{"compound": "AgMg(110) on BaO-terminated cubic perovskite-type BaTiO3(001)", "method": "ML-r²SCAN+rVV10", "remark": "this method failed a lab check", "work of separation [J/m²]": 0.64}
{"compound": "W(110) on rhombohedral oxyfluoride-type YOF(0001)", "method": "ML-r²SCAN+rVV10", "remark": "this method failed a lab check", "work of separation [J/m²]": 0.57}